Estimates, from a fitted model

Columns: ML-estimated volume per atom [Å³]; ML-estimated formation enthalpy [eV/atom]; ML-estimated Debye temperature [kelvin]; ML-estimated linear thermal expansion coefficient [×10⁻⁶ K⁻¹]; ML-estimated Young's modulus [gigapascals]
RbHfAgS3 23.8 -1.4 205 17.8 55
CsGeBiSe4 32.2 -0.63 144 22.4 25.8
K2P2MnS7 (C2/c) 25.1 -0.9 223 20.8 25.7
EuZrAgO4 13.97 -2.9 343 6.6 126
Cd4Fe6SO12 13.18 -1.5 358 7.2 94
CoEuP2 17.96 -1.0 342 13.0 135
Nd2H12C9O12F3 10.18 -1.3 333 21.8 34.3
MnSn2Se6 (P-62m) 24.9 -0.48 185 13.2 45.2
HgH6C2OIN 13.08 -0.31 173 28.4 16.3
Na3Ga5Pt9 17.02 -0.56 276 11.9 155
ErHSeO5 11.91 -2.0 357 12.1 93
Sr2CaB2O6 12.66 -3.2 443 11.2 108
Cu2SO3F2 12.59 -1.3 266 17.1 40.2
Zr3Ta2C4.9N0.1 12.03 -1.0 652 7.2 477
K2PbCr2O8 15.38 -1.9 273 23.4 46.6
Ba3Mn0.6O0.4Sc 41.2 -0.44 130 20.2 22.3